# Learned estimates of DFT results for materials that may not exist (not first-principles results)

When a-Ca–P–H (68 at.% Ca, 20 at.% P and 12 at.% H, density 2.191 g/cm³) is calculated with ML-r2SCAN+rVV10 (remark: a learned potential made the glass), the E-modulus is 36.0 GPa.
We ran ML-r2SCAN+rVV10 on a-ZrLaOx (Zr:La = 67:33) (remark: a learned potential made the glass) and found that its E-modulus is 114 GPa.
When amorphous Zr52P24Ta15Cu9 is calculated with ML-DFT-r2SCAN (remark: a learned potential made the glass; the modulus is about 15% above a fully relaxed glass's), the E-modulus is 124 GPa.
When Fe–La–Co–Si metallic glass (65 at.% Fe, 22 at.% La, 7 at.% Co and 6 at.% Si) is calculated with ML-DFT-r2SCAN (remark: a learned potential made the glass; the modulus is about 15% above a fully relaxed glass's), the E-modulus is 70 GPa.
We ran ML-r2SCAN+rVV10 on a-HfSiTaOx (Hf:Si:Ta = 41:30:29) (remark: a learned potential made the glass) and found that its E-modulus is 94 GPa.
We ran ML-r2SCAN+rVV10 on a-SiGeYOx (Si:Ge:Y = 66:18:16) (remark: a learned potential made the glass) and found that its E-modulus is 67 GPa.
When a-Ga–Ge–Se (9 at.% Ga, 28 at.% Ge and 63 at.% Se) is calculated with ML-r2SCAN+rVV10 (remark: a learned potential made the glass), the E-modulus is 21.3 GPa.
We ran ML-r2SCAN+rVV10 on a-Ge–As–Te (27 at.% Ge, 35 at.% As and 38 at.% Te) (remark: a learned potential made the glass) and found that its E-modulus is 25.9 GPa.
We ran ML-r2SCAN+rVV10 on amorphous B57N24Ge19 oxide (remark: a learned potential made the glass) and found that its E-modulus is 37.4 GPa.
When a-Hf-Al-O-N (cation ratio Hf:Al = 61:39, N/(N+O) = 0.3) is calculated with ML-r2SCAN+rVV10 (remark: a learned potential made the glass), the E-modulus is 165 GPa.
When a-BAlKSiOx (B:Al:K:Si = 44:36:10:10) is calculated with ML-r2SCAN+rVV10 (remark: a learned potential made the glass), the E-modulus is 49.5 GPa.
When a-Ge–Sb–B–Se (35 at.% Ge, 6 at.% Sb, 2 at.% B and 57 at.% Se) is calculated with ML-r2SCAN+rVV10 (remark: a learned potential made the glass), the E-modulus is 22.7 GPa.
We ran ML-DFT-r2SCAN on Cu–Sr metallic glass (59 at.% Cu and 41 at.% Sr) (remark: a learned potential made the glass; the modulus is about 15% above a fully relaxed glass's) and found that its E-modulus is 29.6 GPa.
When amorphous Ta71W29 is calculated with ML-DFT-r2SCAN (remark: a learned potential made the glass; the modulus is about 15% above a fully relaxed glass's), the E-modulus is 160 GPa.
When Fe–Mo–B metallic glass (79 at.% Fe, 3 at.% Mo and 18 at.% B) is calculated with ML-DFT-r2SCAN (remark: a learned potential made the glass; the modulus is about 15% above a fully relaxed glass's), the E-modulus is 170 GPa.
When a-NbHfOx (Nb:Hf = 96:4) is calculated with ML-r2SCAN+rVV10 (remark: a learned potential made the glass), the E-modulus is 66 GPa.